Properties predicted by machine learning for materials that may not exist

compound & symmetry & case & functional & ΔE_H (RPBE) [eV] \\
\hline
hexagonal Ti$_{6}$Re$_{2}$Si & P$\bar{6}$ & (12$\bar{3}$0) facet & ML-RPBE & -1.09 \\